Surrogate-model predictions for real and hypothetical materials (not calculations):

With ML-r²SCAN, we obtain for amorphous Hf73Si27 oxynitride with 54% N (remark: a learned potential made the glass) a total dielectric constant (electronic + ionic) of 20.
Calculations on amorphous zinc tin magnesium oxide (Zn₀.₄₇Sn₀.₃₇Mg₀.₁₆O₁.₃₇) with ML-r²SCAN (remark: a learned potential made the glass) yield a total dielectric constant (electronic + ionic) of 14.